Estimated by a model fitted to DFT

[surrogate HSE06] monoclinic hafnium(IV) oxide (#14), B_Hf-Te_O complex (remark: shallow levels aren't counted): (+5/+3) level's depth below the conduction band minimum = 4.58 eV
[estimated r²SCAN] 4H-carborundum (#186), vacancy-assisted diffusion of substitutional Ca on C sites, charge state +2: migration barrier = 5.16 eV